These notes report only estimates from a machine-learned model of what the named methods would give, not calculations or measurements. Some random noise has been added.

For the relaxed work of separation (impurity left on the energetically preferred surface) for TiN (001) deposited over sulfur at an areal density of 9.8 nm^-2 on molybdenum disilicide-type MoSi2 (001) (remark: not checked against measurements), the estimated DFT-r2SCAN value is 0.7 J m-2.
Within the estimated DFT-HSE06 approximation, the binding energy (positive if they attract) (between neutral defects) for a complex of Li incorporated on the Ge sublattice and Co in an interstitial position in rutile GeO₂ takes the value 6.3 eV.
Checked the estimated DFT-HSE06 binding energy for neutral defects (positive = bound) for a complex of tantalum at an interstitial site and copper at an interstitial site in zinc-blende AlAs (F-43m) and got 0.7 eV.
For the Eb (positive means attraction) for neutral pair from neutral constituents of Te on O's site next to interstitial Sc in anatase TiO2 (I41/amd), estimated DFT-HSE06 yields 0.8 eV.
The estimated DFT-HSE06 number for the pair binding energy for neutral defects (positive if bound) of carbon substituting for oxygen complexed with the molybdenum interstitial in anatase (titania) is 4.61 eV.
Entry for a monovacancy with three As and one Sb substituted in its first shell in diamond cubic Si (Fd-3m): estimated DFT-HSE06 cluster binding energy (isolated neutral vacancy and dopants minus the neutral cluster) = 6.6 eV.
Estimated DFT-HSE06 Eb (neutral defects, energy cost of separating the pair) for a defect pair of substitutional zirconium and tungsten in an interstitial position (Zr_Ge–W_i) in α-germanium: about 2.1 eV.
The estimated DFT-HSE06 functional places the binding energy (energy released on pairing) for neutral pair from neutral constituents for a Mn substitutional paired with an Au interstitial defect (Mn_Ge–Au_i) in diamond-cubic germanium at 1.99 eV.
The table lists the estimated DFT-r2SCAN work of separation (relaxed, with the impurity staying on whichever surface gives the lower energy) for the Sn (100)/β-YF3-type YF3 (010) boundary decorated with boron at 13.6 atoms per nm² (remark: not checked against measurements) as about 0.24 J m-2.
For the work of separation of the Zn (0001)/W-terminated tungsten carbide-type WC (0001) boundary decorated with 2.0 atoms of boron per square nanometre (remark: not checked against measurements), estimated DFT-r2SCAN yields about 2.9 J m-2.
The short answer is that the estimated r2SCAN+rVV10 relaxed interfacial work of separation for Au (111) on Pt-terminated delafossite-type PtCoO2 (0001) with hydrogen at 12.5 atoms per nm² trapped beneath the film (remark: this method has passed no lab check, and failed one on pairs that react) is 0.7 J m-2.
Modelling the defect in diamond cubic Si (Fd-3m) made by adding an extra oxygen atom between lattice sites to the vacancy-centred Ge2V cluster (remark: all defects neutral) with estimated DFT-HSE06, one finds that the incremental interstitial binding energy is 2.8 eV.
